CdHg₃Te₄ [P4̄3m, no. 215], Cd–Hg exchange defect, charge: 0; ML-r2SCAN+rVV10; defect formation energy E_form of a closely spaced antisite pair: 0.0 eV